Neural-network predictions for materials that may not exist

With an ML model of a dielectric-dependent hybrid + SOC, we obtain for LaY0.75Ga0.25O3/KTaO3, coherently strained to (001)-oriented LaScO3 (remark: this method failed a lab check) an electron barrier from the first layer into the second of -2.75 eV.

With ML-r²SCAN with HSE06's shift, we obtain for non-crystalline Si0.84Zr0.16O0.35N1.1 (remark: a learned potential made the glass; this method failed a lab check) an estimated Tauc gap of 3.58 eV.

Calculations on the W–Rh antisite pair in RhW2 (P2_1/c, #14) (charge: 0) with ML-DFT-r2SCAN yield an energy to exchange two nearby atoms of 1.07 eV.

With ML-r²SCAN+rVV10 with HSE06 band edges, we obtain for the TiSe2–1L-ZrSe2 interface (remark: this method failed a lab check) an electron barrier of 0.54 eV.

Calculations on NaSb0.75Ta0.25O3/KNbO3, coherently strained to (001)-oriented KNb0.25Sb0.75O3 with an ML model of a dielectric-dependent hybrid + SOC (remark: this method failed a lab check) yield a hole barrier from the first layer into the second of -0.51 eV.

With ML-r²SCAN+rVV10, we obtain for the neutral silver vacancy (V_Ag) in K4Rb2Ag6SnSe8 (C2/m, #12) (Ag-rich) a defect formation energy of 0.38 eV.

With ML-r²SCAN+rVV10 with HSE06 band edges, we obtain for PbSe(110) (Fm-3m) contacted by HfIr3(111) (Pm-3m) (remark: this method failed a lab check) an electron barrier of -0.28 eV.

Calculations on aluminum at the zinc position (Al_Zn) in ZnGa2SiAs4 (I-42m, #121) with ML-DFT-HSE06 (remark: further charges may be stable) yield a transition level above valence band (+1/0) of 1.70 eV.

Calculations on the TaN(110)–1L-SnO interface with ML-r²SCAN+rVV10 yield a unrelaxed work of separation of 1.92 J/m².

Calculations on Bi2MgCeO6 (P2_1/c, #14) with ML-DFT-HSE06 yield an electronic permittivity of 5.51.

Calculations on a selenium-on-chromium antisite defect (Se_Cr) in Tb3CrSe6 (Pnnm, #58) with ML-DFT-HSE06 (remark: further charges may be stable; 4f levels left out) yield a transition level above valence band (+1/0) of 0.37 eV.

With ML-DFT-r2SCAN, we obtain for WP2 on top of Ga2AsSb(110) an interface energy of 1.33 J/m².

Calculations on bilayer Ti2AsTe2 with ML-r²SCAN+rVV10 (remark: this method failed a lab check) yield a work of separation of 0.371 J/m².

With ML-DFT-r2SCAN, we obtain for TlZnB5O10(101) surface (P2_1/c, #14) (from the bulk band edges) an ionization energy of 7.54 eV.

Calculations on the HfTe2–1L-GeS interface with ML-r²SCAN+rVV10 with HSE06 band edges (remark: this method failed a lab check) yield an electron barrier of 1.72 eV.

With ML-r²SCAN+rVV10 with HSE06 band edges, we obtain for F-43m CdS(110) on I4/mmm Bi2O2Te(112) a valence offset (film less substrate) of -1.18 eV.

Calculations on LaZn2Mg2 (P4/nmm, #129) with ML-DFT-r2SCAN yield an estimated band gap of 0.00 eV.

With ML-DFT-r2SCAN, we obtain for Be3CrSiOs3 (Fm-3m, #225) an energy of formation of -0.22 eV/atom.

With ML-r²SCAN+rVV10, we obtain for MgGa2Se4 (P-42m) a bulk modulus of 45.3 GPa.

With ML-r²SCAN+rVV10, we obtain for Nb3BiSb (P4/m, #83) an estimated band gap of 0.00 eV.

Calculations on Ca2HfTiN4 (P2/m) with ML-DFT-HSE06 yield an estimated band gap of 1.01 eV.

Calculations on SnS (Imm2, #44) with ML-DFT-HSE06 yield an electronic permittivity of 10.1.

Calculations on the (10-14) surface of RbInO2 (R-3m) with ML-BEEF-vdW, on RPBE's structures yield an adsorption energy of H by BEEF-vdW of 0.08 eV.

Calculations on La3LuAl4V2O17 (P-6m2) with ML-r²SCAN+U yield an energy of formation of -3.35 eV/atom.

With ML-DFT-r2SCAN, we obtain for dilute-limit Cu incorporation in V (P6_3/mmc, #194) a heat of solution from its element of 0.25 eV.

Calculations on Ag2BeSiO4 (C2221) with ML-DFT-r2SCAN (remark: without LO-TO splitting) yield a top optical phonon of 961 cm-1.

With ML-r²SCAN+rVV10, we obtain for the (11-20) surface of Pr3PdPt8 (R3m) a work function of 4.15 eV.

Calculations on Ta2Ti3Fe (P-6m2, #187) with ML-DFT-r2SCAN yield an energy of formation of 0.02 eV/atom.

With ML-r²SCAN on a learned potential's paths, we obtain for beryllium interstitial migration in NbAgBe (Cmmm, #65) (path: the easiest) a migration barrier of 0.50 eV.

With ML-r²SCAN with hybrid band edges, we obtain for the a-Ni0.9Ta0.1O1.37P0.15/1L-WSe2 interface (remark: a learned potential made the glass; this method failed a lab check) an electron barrier of 1.32 eV.

Calculations on LiMgV2O6 (R3, #146) with ML-r²SCAN+U yield an estimated band gap of 1.02 eV.

Calculations on amorphous Fe60P25Si7Cu8 with ML-DFT-r2SCAN (remark: a learned potential made the glass; the modulus is about 15% above a fully relaxed glass's) yield a Young's modulus of 147 GPa.